# Values estimated by a neural network for possibly hypothetical materials (not first-principles results)

[ML-r²SCAN] Ta₂La₂BaN₆ (space group I4/mmm): optical permittivity ε_opt = 9
[ML-HSE06] NaIO₃ (sodium iodate) (space group P6₃): optical permittivity ε_opt = 3.0
[ML-r²SCANh] ReRb₃O₅ (space group P2/c): optical permittivity ε_opt = 2.8
[ML-r²SCAN+U+rVV10 and HSE06] VFrCl₃ (space group P6₃/mmc): optical permittivity ε_opt = 3.1
[ML-PBEsol+U] PbBe2Si2O7 (space group Pmn21): optical permittivity ε_opt = 3.6
[ML-r²SCAN] PuCeO₄ (space group R3̄m): optical permittivity ε_opt = 6.9
[ML-r²SCAN] AgIn₅Hf₂Al₈O₂₄ (space group R3̄): r2SCAN electronic dielectric constant = 3.8
[ML-r²SCAN and HSE06] Na5La4Si4O16F (space group I-4): optical permittivity ε_opt = 2.9
[ML-r²SCAN] Au₂SnO₄ (space group I4₁/a): r2SCAN electronic dielectric constant = 9
[ML-r²SCAN] Bi24Sb2O41 (space group P222): r2SCAN electronic dielectric constant = 5.7
[ML-r²SCAN+U and HSE06] HgFe₂MnF₁₀ (space group C222₁): optical permittivity ε_opt = 2.6
[ML-r²SCAN] Ga₆Ca₃SrSe₂S₁₂ (space group C2): r2SCAN electronic dielectric constant = 5.2
[ML-r²SCANh] LuScO₃ (lutetium scandate) (space group R3̄): optical permittivity ε_opt = 4.0
[ML-HSE06] PdAs₂O₆ (palladium metaarsenate) (space group Pmna): optical permittivity ε_opt = 3.2
[ML-HSE06] InEr₃S₆ (space group Cmc2₁): optical permittivity ε_opt = 5.9
[ML-r²SCAN+U and HSE06] PtZrMn₂O₈ (space group Cmmm): optical permittivity ε_opt = 7.3
[ML-r²SCAN] NbHfAcO₆ (space group P3): r2SCAN electronic dielectric constant = 4.2
[ML-r²SCAN] BaGeOF₄ (space group Pbcm): optical permittivity ε_opt = 2.6
[ML-r²SCAN] ThCdCsPS₂ (space group P4₃2₁2): r2SCAN electronic dielectric constant = 5.7
[ML-HSE06] SnSeO₄ (space group P1̄): optical permittivity ε_opt = 3.5
[ML-PBEsol+U] IrCaBr₄ (space group C2/c): optical permittivity ε_opt = 4.3
[ML-r²SCAN] SnTa2O6 (space group P-1): optical permittivity ε_opt = 5.2
[ML-r²SCAN] ZnC2 (space group I4/mmm): r2SCAN electronic dielectric constant = 4.2
[ML-r²SCAN] TeSn₆O₈ (space group F4̄3m): r2SCAN electronic dielectric constant = 5.2